* Al2Mg3O18Si6 in P6/mcc, hexagonal: ML-r²SCAN static relative permittivity 5.79
* AsOYZn in R-3m, rhombohedral: ML-r²SCAN optical permittivity ε_opt 8.4
* film of Si0.6Al0.4O1.8 on SiGe: ML-r2SCAN with hybrid band edges (remark: a learned potential made the glass; this method failed a lab check) band offset CBM(Si0.6Al0.4O1.8) − CBM(SiGe) 3.18 eV
* amorphous AlSiSrOxNy (Al:Si:Sr = 41:37:22, O:N = 63:37): ML-HSE (remark: a learned potential made the glass) predicted band gap including tail states 3.99 eV
* CaIn2Se4 in R-3m, rhombohedral, (0001)-oriented surface: ML-r2SCAN+rVV10 E_vac − E_VBM 5.46 eV
* H13O4Pb13Ru3 in Pc, monoclinic: ML-r2SCAN+rVV10 predicted band gap Eg 0.00 eV
* Ac3CaMn4O12 in Amm2, orthorhombic: ML-r2SCAN+U formation energy per atom -2.92 eV per atom
* CuGa2LiTe4 in I-4, tetragonal: ML-r2SCAN+rVV10 isotopically pure average lattice thermal conductivity at 300 K (r2SCAN, BTE) 7.9 W m⁻¹ K⁻¹
* ML Sb2Te3 in contact with Rh(100): ML-r2SCAN+rVV10 with HSE06 band edges (remark: this method failed a lab check) n-type SBH -0.12 eV
* CuMgSc4Se8 in Pnma, orthorhombic: ML-r²SCAN predicted band gap Eg 0.00 eV
* film of Mg0.8Si0.2S1.2 on Si: ML-r2SCAN with hybrid band edges (remark: a learned potential made the glass; this method failed a lab check) band offset CBM(Mg0.8Si0.2S1.2) − CBM(Si) 1.68 eV
* Bi11Cu3InPr4Zr5 in P2/m, monoclinic, neutral bismuth vacancy (V_Bi), Bi-rich limit: ML-r2SCAN+rVV10 ΔEf 1.83 eV
* ML HfS2 in contact with Ag(100): ML-r2SCAN+rVV10 energy per unit area to separate the interface into unrelaxed slabs 0.78 J/m^2
* Ba3SmRhO6 in R-3c, O migration by the vacancy mechanism, charge: -2, path: the easiest: ML-r2SCAN on a learned potential's paths diffusion barrier 1.01 eV
* amorphous W0.47Nb0.35Hf0.18O2.645: ML-r2SCAN with HSE06's shift (remark: a learned potential made the glass; this method failed a lab check) predicted optical band gap Eg from the Tauc plot 4.11 eV
* HfMgS3 in C2/m, monoclinic: ML-HSE formation energy per atom -1.65 eV per atom